# ML estimates for possibly hypothetical materials (not simulated directly)

The (010) face of As10Ge3S18Se3 (space group Pnma) was studied in ML-r2SCAN+D4, where its ionization energy equals 5.75 eV. Within ML-r2SCAN+rVV10, a Ni (111)/ZrSi2 (001) stack (remark: this method failed a lab check) is found to have a W_sep of 4.05 J m⁻². Within ML-r2SCAN meta-GGA, the (010) face of In7IrS7Se3 (space group Cc) is found to have a specific surface energy of 0.45 J m⁻². Within ML-r2SCAN meta-GGA, the (311) surface of SrTmMgTaO6 (space group C2/c) (remark: 4f levels left out) is found to have an ionization energy of 6.14 eV. amorphous germanium-arsenic-sulfur (59 at.% Ge, 15 at.% As and 26 at.% S) was studied in ML-r2SCAN+rVV10 (remark: a learned potential made the glass), where its density equals 4.43 g/cm3. Within an ML model of a learned potential, amorphous As oxynitride with 35% N is found to have a density of 3.96 g/cm3. HfMo2 in contact with InGaAs2 (001) was studied in ML-r2SCAN with HSE06 band edges (remark: this method failed a lab check), where its Schottky barrier Φn equals -0.11 eV. the NbC (100)/single-layer MoSi2N4 contact was studied in ML-r2SCAN+rVV10 with HSE06 band edges (remark: this method failed a lab check), where its Schottky barrier Φn equals 0.05 eV.